Output of a DFT surrogate (not simulated directly):

Crystal & Space group & System & Functional & Remark & Result \\
\hline
cobalt (10-10) contact to 1L arsenene & - & - & ML-r2SCAN+rVV10 & - & work of adhesion W$_{adh}$ for rigid separation 2.03 J m⁻² \\
Ti$_3$Ca deposited on a-ZrO$_2$ & - & - & ML-r²SCAN & a learned potential made the glass; this method failed a lab check & gate electrode EWF 3.54 eV \\
Nd$_2$GeO$_4$(011) & P2$_1$/c, no. 14 & from the bulk band edges & ML-HSE & 4f levels left out & ionization energy 5.05 eV \\
Bi$_2$TeS$_2$ bilayer & - & - & ML-r2SCAN+rVV10 & this method failed a lab check & ideal work of separation 0.278 J m⁻² \\